Formula  Method  Remark  Electron barrier [eV]
MnAs(10-10) (P6_3/mmc)/Gd2Ti2O7(100) (Fd-3m) contact  ML-r2SCAN+rVV10 with HSE06 band edges  this method failed a lab check; 4f levels left out  0.78
Pm-3m ZrRh3(100) on Pmc21 AlInN2(010) [wurtzite (10-10)]  ML-r2SCAN+rVV10 with HSE06 band edges  this method failed a lab check  0.70
V2GaC(0001) (P6_3/mmc)/AlGaN2(010) (Pmc2_1) [wurtzite (10-10)] contact, coincidence cell 2  ML-r2SCAN+rVV10 with HSE06 band edges  this method failed a lab check  1.75
MoC(10-10) (P-6m2)/CdSe(11-20) (P6_3mc) contact  ML-r2SCAN+rVV10 with HSE06 band edges  this method failed a lab check  -0.17
Ti2AlC(0001) (P6_3/mmc)/RbMnF3(111) (Pm-3m) contact  ML-r2SCAN+rVV10 with HSE06 band edges  this method failed a lab check  2.37
WC(10-10) (P-6m2)/SrTiO3(100) (P4mm) contact  ML-r2SCAN+rVV10 with HSE06 band edges  this method failed a lab check  1.25
TiW(100) (Fd-3m) [bcc (100)]/BaTe2(112) (I4/mcm) contact  ML-r2SCAN+rVV10 with HSE06 band edges  this method failed a lab check  0.50
Hf(0001) (P6_3/mmc)/LiTa3O8(110) (C2/c) contact  ML-r2SCAN+rVV10 with HSE06 band edges  this method failed a lab check  0.32
NbSb2(20-1) (C2/m)/ZnSiO3(110) (C2/c) contact  ML-r2SCAN+rVV10 with HSE06 band edges  this method failed a lab check  1.80
FeCo(110) (Pm-3m)/Bi2MoO6(110) (Pca2_1) contact  ML-r2SCAN+rVV10 with HSE06 band edges  this method failed a lab check  0.32
TiGe2(111) (Fddd)/ZrO2(110) (Pca2_1) contact  ML-r2SCAN+rVV10 with HSE06 band edges  this method failed a lab check  1.72
P63/mmc Ti3SiC2(0001) on I4/mmm Ba3In2O6(001), fit 2  ML-r2SCAN+rVV10 with HSE06 band edges  this method failed a lab check  -0.43
LuS(100) (Fm-3m)/SiO2(001) (I-42d) contact  ML-r2SCAN+rVV10 with HSE06 band edges  this method failed a lab check  2.48
YNi2(111) (Fd-3m)/BN(100) (F-43m) contact  ML-r2SCAN+rVV10 with HSE06 band edges  this method failed a lab check  3.21
PtCoO2(11-20) (R-3m)/Dy2O3(110) (Ia-3) contact  ML-r2SCAN+rVV10 with HSE06 band edges  this method failed a lab check; 4f levels left out  2.77
Cmcm HfSi2(010) on Cmcm AgCuS(001)  ML-r2SCAN+rVV10 with HSE06 band edges  this method failed a lab check  0.62